Neural-network predictions for possibly hypothetical materials:

Calculations on LiCoBr$_{2}$F [#72] with ML-HSE06 hybrid DFT yield a clamped-ion polarisability of 10.4 Å³ per formula unit.
Calculations on MgAuF5 [P-1] with ML-r2SCAN meta-GGA yield a clamped-ion polarisability of 7.5 Å³ per formula unit.
Calculations on La2Sn2O5 [Cmme] with ML-HSE06 hybrid DFT yield a clamped-ion polarisability of 23.7 Å³ per formula unit.
With ML-r2SCAN and r2SCAN+rVV10, we obtain for Fr2PtF4 [P4/mmm] a clamped-ion polarisability of 13.5 Å³ per formula unit.
Calculations on CaY$_{2}$Te$_{4}$ [#38] with ML-HSE06 hybrid DFT yield a clamped-ion polarisability of 38.7 Å³ per formula unit.
With ML-r2SCAN meta-GGA, we obtain for Ca$_{4}$Cu$_{3}$SiO$_{9}$ [#186] a clamped-ion polarisability of 24.9 Å³ per formula unit.
Calculations on AlF$_6$RbSn [Cm, No. 8] with ML-HSE06 hybrid DFT yield a clamped-ion polarisability of 10.1 Å³ per formula unit.
With ML-r2SCAN meta-GGA, we obtain for BaY$_{2}$Pt$_{2}$O$_{7}$F$_{2}$ [#2] a clamped-ion polarisability of 25.0 Å³ per formula unit.
With ML-HSE06 hybrid DFT, we obtain for MgInAlTe$_{2}$O$_{2}$ [#1] a clamped-ion polarisability of 22.5 Å³ per formula unit.
With ML-HSE06 hybrid DFT, we obtain for NaAg3Cu12O8 [R-3m] a clamped-ion polarisability of 45.1 Å³ per formula unit.
Calculations on Cd2Sb2O7 [Fd-3m] with ML-HSE06 hybrid DFT yield a clamped-ion polarisability of 16.0 Å³ per formula unit.
With ML-HSE06 hybrid DFT, we obtain for RbBO2 [R-3c] a clamped-ion polarisability of 4.74 Å³ per formula unit.